Estimated by a model fitted to DFT

When C on O's site next to interstitial F in rhombohedral LaAlO3 (R-3c) is calculated with estimated HSE06 (remark: shallow levels aren't counted), the location of ε(+5/+3) above the valence band edge is 1.86 eV.
We ran ML-HSE06 on silicon at a zinc site next to a missing sulfur atom in zinc-blende ZnS (remark: shallow levels aren't counted) and found that its thermodynamic charge transition level (+4/+2) from the valence band is 0.6 eV.
We ran ML-estimated HSE06 on the nearest-neighbour pair of the S-on-O substitution and Mg substituting for Si in ZrSiO4 (I41/amd) (remark: shallow levels aren't counted) and found that its 0/-2 thermodynamic level (from VBM) is 2.75 eV.
When the K_i defect and substitutional Mo on the Ga site on neighbouring sites in β-Ga2O3 (C2/m) is calculated with ML-estimated HSE06 (remark: shallow levels aren't counted), the position of the +2/+1 level above the VBM is 2.71 eV.
When Cd on Hf's site next to Sn on Hf's site in HfO2 (Pca21) is calculated with estimated HSE06 (remark: shallow levels aren't counted), the 0/-1 charge-state transition energy above the VBM is 1.14 eV.
When Ca on Ge's site next to In on Ge's site in zinc-blende SiGe (F-43m) (an ordered alloy) is calculated with ML-HSE06 (remark: shallow levels aren't counted), the position of the 0/-1 level above the VBM is 0.24 eV.
We ran ML-predicted HSE06 on a complex of S on the Si site and a Na_i interstitial in silicon (remark: shallow levels aren't counted) and found that its +2/+1 ionization level above the VBM is 0.09 eV.
We ran ML-HSE06 on the Ba_Al-V_N complex in wurtzite AlN (remark: shallow levels aren't counted) and found that its E(+1/0) − E_VBM is 2.03 eV.
When the 1NN complex of C occupying one Al site with the Cd_Al substitutional defect in α-Al2O3 (R-3c) is calculated with ML-predicted HSE06 (remark: shallow levels aren't counted), the transition level above valence band (-3/-4) is 6.46 eV.
We ran surrogate HSE06 on interstitial C next to interstitial H in cubic Y2O3 (Ia-3) (remark: shallow levels aren't counted) and found that its transition level above valence band (+1/0) is 3.23 eV.
When the C-on-N substitution directly beside Hf substituting for Ga in alpha-GaN is calculated with ML-estimated HSE06 (remark: shallow levels aren't counted), the transition level above valence band (+1/0) is 0.32 eV.
We ran surrogate HSE06 on a complex of an empty La lattice site and the Mn_La substitutional defect at nearest-neighbour separation in hexagonal La2O3 (remark: shallow levels aren't counted) and found that its 0/-2 level, VBM-referenced is 1.57 eV.
We ran estimated HSE06 on interstitial N next to one Ga atom in place of a host Zn atom in zinc-blende ZnSe (F-43m) (remark: shallow levels aren't counted) and found that its thermodynamic charge transition level (+1/0) from the valence band is 0.49 eV.
When La in place of one Mg atom next to Se substituting for O in rock-salt MgO is calculated with ML-estimated HSE06 (remark: shallow levels aren't counted), the +3/+2 charge-state transition energy above the VBM is 0.41 eV.
We ran surrogate HSE06 on a complex of S occupying one N site and K at an interstitial site at nearest-neighbour separation in bulk hexagonal BN (remark: shallow levels aren't counted) and found that its transition level above valence band (+2/+1) is 3.33 eV.
We ran surrogate HSE06 on the Be_W substitutional defect directly beside a single Se vacancy in 2H-WSe2 (P63/mmc) (remark: shallow levels aren't counted) and found that its transition level above valence band (-2/-3) is 1.11 eV.
We ran ML-predicted HSE06 on zinc substituting for gallium beside lanthanum replacing a gallium atom in In0.5Ga0.5As, with In and Ga in alternate (001) planes (the real alloy is mostly random) (remark: shallow levels aren't counted) and found that its thermodynamic 0/-1 level above the valence band is 0.09 eV.
We ran ML-predicted HSE06 on P on Si's site next to a vacancy of C in 4H-SiC (remark: shallow levels aren't counted) and found that its 0/-1 thermodynamic level (from VBM) is 2.29 eV.
When a vacant O site next to interstitial Cu in fluorite CeO2 is calculated with ML-HSE06 (remark: shallow levels aren't counted), the location of ε(+1/0) above the valence band edge is 3.4 eV.
When the Li-on-Si substitution adjacent to C on the Si sublattice in α-quartz SiO2 is calculated with surrogate HSE06 (remark: shallow levels aren't counted), the ε(-1/-2) above the valence band maximum is 3.74 eV.
We ran ML-predicted HSE06 on a Mg_Cu substitution paired with a tin atom occupying a copper site in cuprite Cu2O (remark: shallow levels aren't counted) and found that its transition level for +2/+1 relative to the VBM is 0.95 eV.
When an As atom occupying an O site paired with a Sn atom at an interstitial site in litharge-type SnO is calculated with ML-HSE06 (remark: shallow levels aren't counted), the ε(+2/+1) referenced to the valence band edge is 0.01 eV.
We ran estimated HSE06 on Sc at a Sn site paired with a Ni_i interstitial in rutile SnO2 (remark: shallow levels aren't counted) and found that its (+2/+1) level measured from the valence band maximum is 0.52 eV.
When the As_N-V_Si complex in β-Si3N4 is calculated with ML-HSE06 (remark: shallow levels aren't counted), the location of ε(-1/-2) above the valence band edge is 2.7 eV.